Surrogate-model predictions

ML-r2SCAN+rVV10 predicts that Mo2GaC(0001) (P6_3/mmc) on top of HfIr3(111) (Pm-3m) has a work of separation of 5.65 J/m².
ML-r2SCAN+rVV10 predicts that NbAs(001) (I4_1md) on top of NiTiO3(10-11) (R-3) (remark: this method failed a lab check: work of separation) has a work of separation of 2.45 J/m².